Values estimated by a neural network:

junction between AlSb₀.₁₂₅As₀.₈₇₅ and In₀.₆₈₇₅Al₀.₃₁₂₅As₀.₇₅Sb₀.₂₅ (substrate: AlSb(001))
functional: ML-HSE06+SOC
remark: this method failed a lab check
valence band discontinuity ΔE_v (positive if higher in AlAs₀.₈₇₅Sb₀.₁₂₅): -0.2 eV